Output of a DFT surrogate for real and hypothetical materials.

| crystal | symmetry | theory | result |
|---|---|---|---|
| BaY2PdAu2Sn3 | Amm2, no. 38 | ML-DFT-r2SCAN | mean imaginary dielectric constant ε₂ due to interband transitions at wavelengths of 800 to 2500 nm 31.7 |
| Sr2GaNbO6 | I4/m | ML-DFT-r2SCAN | electronic polarizability αe 15.6 Å³ per formula unit |
| MgV3Cl8 | C2/m, no. 12 | ML-r²SCAN+U+rVV10 shifted to the HSE06 gap | long-wavelength birefringence 0.055 |
| ScP3O11 | C2/c, no. 15 | ML-r²SCAN+U shifted to the HSE06 gap | ideal solar cell efficiency for a 0.5 μm thick absorber with direct absorption only 0.2 % |